## Zr<sub>5</sub>C<sub>4</sub>N(112) slab (I4/m, no. 87)
ML-r²SCAN results
E<sub>surf</sub>: 1.83 J/m^2

## GaAs<sub>1−x</sub>Sb<sub>x</sub> (x = 0.8125)/CdS heterostructure on InP(001)
ML-HSE06 + SOC results
remark: this method failed a lab check
valence band offset ΔE<sub>v</sub> (positive if lower in CdS): 2.03 eV

## Pt(100)/K<sub>3</sub>As(0001) interface
ML-r2SCAN+rVV10 with HSE06 band edges results
remark: this method failed a lab check
electron barrier height: -0.24 eV

## La(001) on In2O3(110) (bixbyite structure)
ML-r2SCAN+rVV10 results
remark: this method failed a lab check
work of separation: 3.25 J/m^2